Estimated by a model fitted to DFT

ML-estimated HSE06 hybrid DFT run on HfO2 [No. 29], complex formed by Cr at an interstitial site and a Lu atom occupying a Hf lattice site (remark: shallow levels aren't counted) finished: (+2/+1) double donor level above the valence band = 2.31 eV
ML-HSE06 hybrid DFT run on rhombohedral LaAlO3 [R-3c], Cd on La's site next to interstitial Mn (remark: shallow levels aren't counted) finished: (+2/+1) double donor level above the valence band = 2.01 eV
ML-HSE06 hybrid DFT run on wurtzite AlN [No. 186], complex formed by a P atom occupying an Al lattice site and a N-on-Al antisite defect (remark: shallow levels aren't counted) finished: (−3/−4) transition level above the valence band = 5.45 eV
ML-estimated HSE06 hybrid DFT run on tetragonal SrTiO3 [No. 140], complex formed by a vacant Sr site and a Re atom occupying a Sr lattice site (remark: shallow levels aren't counted) finished: (0/−1) acceptor level above the valence band = 2.82 eV
ML-estimated HSE06 hybrid DFT run on cubic GaSb, complex formed by an In atom occupying a Ga lattice site and a F atom occupying a Sb lattice site (remark: shallow levels aren't counted) finished: (+1/0) donor level above the valence band = 0.2 eV
ML-HSE06 hybrid DFT run on zinc-blende InP, complex formed by a Ga atom occupying a P lattice site and a Ga atom occupying a P lattice site (remark: shallow levels aren't counted) finished: (+2/0) transition level above the valence band = 0.62 eV
ML-estimated HSE06 hybrid DFT run on wurtzite BeO [No. 186], complex formed by Cl at an interstitial site and a Ca atom occupying a Be lattice site (remark: shallow levels aren't counted) finished: (0/−1) acceptor level above the valence band = 5.63 eV
surrogate HSE06 hybrid DFT run on bixbyite In2O3 [No. 206], complex formed by Mn at an interstitial site and a Cl atom occupying an O lattice site (remark: shallow levels aren't counted) finished: (+3/+2) triple donor level above the valence band = 1.52 eV
ML-estimated HSE06 hybrid DFT run on molybdenite (MoS2) [No. 194], complex formed by a Ti atom occupying a Mo lattice site and a Ga atom occupying a Mo lattice site (remark: shallow levels aren't counted) finished: (−2/−3) triple acceptor level above the valence band = 0.92 eV
ML-estimated HSE06 hybrid DFT run on beta-Ga2O3 [C2/m], vacancy of Ga next to interstitial N (remark: shallow levels aren't counted) finished: (+1/0) donor level above the valence band = 1.58 eV
ML-estimated HSE06 hybrid DFT run on cubic GaAs, complex formed by a Nb atom occupying a Ga lattice site and an In atom occupying a Ga lattice site (remark: shallow levels aren't counted) finished: (+2/+1) double donor level above the valence band = 0.4 eV
estimated HSE06 hybrid DFT run on α-quartz GeO2, complex formed by a Zr atom occupying a Ge lattice site and a Si atom occupying a Ge lattice site (remark: shallow levels aren't counted) finished: (+1/0) donor level above the valence band = 0.39 eV